Learned estimates of DFT results for materials that may not exist (not simulated directly)

With ML-r2SCAN+rVV10 with HSE06 band edges, we obtain for R3m CsGeI3(11-20) on P-3m1 HfS2(0001) a valence offset (film less substrate) of 1.5 eV.
With an ML model of the study of adsorption in HSE06+D4 (starting from r2SCAN's structures), we obtain for a (11-20)-oriented rhombohedral ScCaAsSe surface (R3m) an adsorption energy of CO by HSE06+D4 of -0.8 eV.